Machine-learning estimates, not calculations

compound & functional & remark & ideal work of separation [J m-2] \\
\hline
orthorhombic FeAl$_6$ (100)/hexagonal MoSe$_2$ (0001) interface & ML-r2SCAN+rVV10 & this method failed a lab check: work of separation & 0.57 \\
bcc Nb (111)/SnSe (100) (Pnma) interface & ML-r2SCAN+rVV10 & this method failed a lab check: work of separation & 2.66 \\